These calculated values have been blurred a little, so none is exact

We ran approximate HSE on Zn on Cu's site next to a vacancy of O in Cu2O (space group Pn-3m) and found that its association energy (positive = bound) for Zn_Cu (q = +1) + V_O (q = 0) -> (Zn_Cu–V_O) (q = +1) is 0.19 eV.
When a defect pair of Al at a substitutional site and Si at a substitutional site in α-Ge is calculated with approximate HSE, the association energy (positive = bound) for Fermi energy at the conduction band edge is -0.42 eV.
We ran approximate HSE on N incorporated on the O sublattice in periclase (MgO) and found that its trap level Et − Ev (3+/+) is 0.42 eV.
When C on O's site next to Mg on Hf's site in HfO2 (space group Pca21) is calculated with approximate HSE (remark: C_O–Mg_Hf(-2) has rearranged away from the named sites; the host may rearrange around C_O–Mg_Hf(-2)), the association energy (positive = bound) for C_O (q = 0) + Mg_Hf (q = -2) -> (C_O–Mg_Hf) (q = -2) is -0.09 eV.
When Be incorporated on the Al sublattice in α-Al₂O₃ (space group R-3c) is calculated with approximate HSE, the trap level Et − Ev (+/0) is 0.62 eV.
When a defect pair of Te incorporated on the P sublattice and the Ga vacancy in zinc-blende GaP (space group F-43m) is calculated with approximate HSE (remark: v_Ga can rearrange into a lower defect), the association energy (positive = bound) for neutral pair from neutral constituents is 2.81 eV.
When Si on Hf's site next to W on Hf's site in HfZrO4 (space group Pc) (an ordered alloy) is calculated with approximate HSE (remark: some electrons of Si_Hf–W_Hf(-3) may be the host's own; some electrons of Si_Hf(-2) may be the host's own), the association energy (positive = bound) for Si_Hf (q = -2) + W_Hf (q = -1) -> (Si_Hf–W_Hf) (q = -3) is 0.67 eV.
We ran approximate r²SCAN on interstitial Cu (Cuᵢ) diffusion in β-Ga₂O₃ (charge state +1) and found that its migration barrier along [0 1 0] is 1.2 eV.
When Pt on Si's site next to S on Si's site in diamond cubic Si (space group Fd-3m) is calculated with approximate HSE, the association energy (positive = bound) for Pt_Si (q = 0) + S_Si (q = +1) -> (Pt_Si–S_Si) (q = +1) is 1.4 eV.
We ran approximate HSE on a vacancy of W next to interstitial H in 2H-WSe2 (space group P63/mmc) and found that its association energy (positive = bound) for V_W (q = -1) + Hᵢ (q = +1) -> (V_W–Hᵢ) (q = 0) is 1.25 eV.
We ran approximate HSE on a defect pair of C incorporated on the Si sublattice and P incorporated on the Si sublattice in α-quartz SiO₂ (space group P3₂21) (remark: the host may rearrange around C_Si–P_Si(-1)) and found that its trap level Et − Ev (+/−) is 5.8 eV.
We ran approximate HSE on Mg on Al's site next to Mg on Al's site in wurtzite AlN (space group P63mc) and found that its association energy (positive = bound) for Mg_Al (q = 0) + Mg_Al (q = 0) + h⁺ -> (Mg_Al–Mg_Al) (q = +1) is 0.3 eV.
We ran approximate HSE on a defect pair of Al incorporated on the In sublattice and C incorporated on the O sublattice in bixbyite In₂O₃ (space group Ia-3) and found that its trap level Et − Ev (4+/2+) is 2.28 eV.
When interstitial Si (Siᵢ) diffusion in tetragonal ZrO₂ (charge state +4) is calculated with approximate r²SCAN (remark: The lowest form's or the saddle's largest moves, in the smaller cell and then in HSE06, add up to over 0.8 Å, so HSE06's value is less sure), the migration barrier for 3D diffusion is 2.13 eV.
When a defect pair of F incorporated on the C sublattice and Ti incorporated on the Si sublattice in 4H-SiC is calculated with approximate HSE, the association energy (positive = bound) for F_C (q = +1) + Ti_Si (q = 0) -> (F_C–Ti_Si) (q = +1) is 0.6 eV.
We ran approximate HSE on a defect pair of Mg incorporated on the Ti sublattice and Y incorporated on the Ti sublattice in anatase TiO₂ (space group I4₁/amd) (remark: the host may rearrange around Mg_Ti–Y_Ti(+1); a lower state of Mg_Ti–Y_Ti(+1) may be missing; the host may rearrange around Mg_Ti–Y_Ti(0)) and found that its trap level Et − Ev (+/0) is 0.76 eV.